{"formula": "monoclinic KCa2Au2NF13", "sg": "C2/c", "xc": "ML-DFT (r2SCAN)", "estimated direct-gap volume deformation potential aV [eV]": 0.18}
{"formula": "hexagonal DyHBr2", "sg": "P63/mmc", "xc": "ML-r²SCAN+rVV10", "remark": "4f levels left out", "estimated direct-gap volume deformation potential aV [eV]": 1.28}
{"formula": "monoclinic Pb2RuSbO6", "sg": "Pc", "xc": "ML-DFT (r2SCAN)", "estimated direct-gap volume deformation potential aV [eV]": 1.14}
{"formula": "ScNbO4", "sg": "Cmcm", "xc": "ML-DFT (r2SCAN)", "estimated direct-gap volume deformation potential aV [eV]": -0.35}
{"formula": "monoclinic Si10H12CuN2O8S2", "sg": "P21/c", "xc": "ML-r²SCAN+rVV10", "estimated direct-gap volume deformation potential aV [eV]": 0.10}
{"formula": "orthorhombic Ra(OH)Cl", "sg": "Pnma", "xc": "ML-DFT (r2SCAN)", "estimated direct-gap volume deformation potential aV [eV]": -3.20}
{"formula": "monoclinic GdAu3O6", "sg": "C2/m", "xc": "ML-DFT (r2SCAN)", "estimated direct-gap volume deformation potential aV [eV]": -1.46}
{"formula": "orthorhombic PbMn4Se5", "sg": "Immm", "xc": "ML-r²SCAN+rVV10", "estimated direct-gap volume deformation potential aV [eV]": 2.42}
{"formula": "triclinic VCr2SiPO8", "sg": "P-1", "xc": "ML-r²SCAN+U", "estimated direct-gap volume deformation potential aV [eV]": 0.87}
{"formula": "monoclinic MgSO3", "sg": "P21/c", "xc": "ML-DFT (r2SCAN)", "estimated direct-gap volume deformation potential aV [eV]": -0.46}
{"formula": "triclinic Zn4TeH3Cl3O7", "sg": "P-1", "xc": "ML-r²SCAN+rVV10", "estimated direct-gap volume deformation potential aV [eV]": 0.21}
{"formula": "Mg2MnSnO6", "sg": "P1", "xc": "ML-r²SCAN+U", "estimated direct-gap volume deformation potential aV [eV]": -4.91}